In16Si3SnS16 (space group C2/m) | ML-HSE06 | ε$_{inf}$: 9.9